amorphous Ta0.7Yb0.3O2.2 on GaN was studied in ML-r2SCAN with hybrid band edges (remark: a learned potential made the glass; this method failed a lab check), where its conduction band offset (CBO, Ta0.7Yb0.3O2.2 relative to GaN) equals 1.55 eV. Within ML-DFT-HSE06, monoclinic CdGa2P4Sn (space group P21, #4) is found to have a high-frequency dielectric constant of 9.5. P3121 GeO2(01-11) on P42/mnm ZnF2(101) was studied in ML-r2SCAN+rVV10 with HSE06 band edges, where its VBO (GeO2 relative to ZnF2) equals 0.27 eV. LaMgGaTe4 (space group Pnma) was studied in ML-r2SCAN+rVV10, where its estimated Eg equals 1.08 eV.